# Estimates from a network trained on simulations for possibly hypothetical materials

[ML-r2SCAN+U and HSE06] FeMnTeO6 (P42nm): static k value = 15.0
[ML-r2SCAN+rVV10 with HSE06 band edges] Ag(111) contact to WSe2 monolayer (remark: this method failed a lab check): Schottky barrier to the conduction band = 0.53 eV
[ML-r2SCAN+rVV10] C32H28Ag2Br2N2O4 (P-1): hole effective mass = 7.4 m0
[ML-DFT-r2SCAN] Cu4GaGe (Imma): E_form = 0.02 eV/atom
[ML-r2SCAN+rVV10] BiHBr2 (R3m), temperature: 300: average lattice thermal conductivity κL at room temperature without isotope scattering (Boltzmann transport equation, r2SCAN) = 2.19 W m-1 K-1
[ML-r2SCAN+rVV10 with HSE06 band edges] Ir(001) on a C(110) (diamond structure) substrate: Schottky barrier to the conduction band = 4.05 eV
[ML-DFT-r2SCAN] Hf3Nb4GaSi12Rh20 (Pmmm): shear modulus μ = 109 GPa
[ML-r2SCAN+rVV10] amorphous Zr66Hf29La5 oxide (remark: a learned potential made the glass): mass density = 6.70 g/cm^3
[ML-r2SCAN+rVV10] P-6m2 LiPd(10-11) on Fm-3m CaO(100) (remark: this method failed a lab check): W_sep = 0.97 J m⁻²
[ML-r2SCAN with HSE06's shift] non-crystalline Te0.41As0.26Ge0.24Si0.09 (remark: a learned potential made the glass; this method failed a lab check): predicted Tauc-plot optical bandgap = 0.64 eV
[ML-r2SCAN+rVV10 with HSE06 band edges] monoclinic GdTaO4(001)/tetragonal CuGaSe2(110) (remark: 4f levels left out): valence band offset (GdTaO4 relative to CuGaSe2) = -3.36 eV
[ML-DFT-r2SCAN] Rb3Bi2Cl6F3 (P-3m1), (10-16) surface: valence band maximum below the vacuum level = 6.61 eV
[ML-r2SCAN+rVV10] amorphous La73Hf27 oxynitride with 13% N (remark: a learned potential made the glass): modulus of elasticity in tension = 88 GPa
[ML-DFT-r2SCAN] NaCaSmYO4 (C2), (100) slab: surface energy σ = 0.74 J m⁻²
[ML-r2SCAN+rVV10] Sc2Te3 (C2/m), temperature: 300: average lattice thermal conductivity κL at room temperature without isotope scattering (Boltzmann transport equation, r2SCAN) = 3.4 W m-1 K-1
[ML-DFT-r2SCAN] AlIn3Fe2Co9 (P-1), (001) surface: vacuum work function = 4.40 eV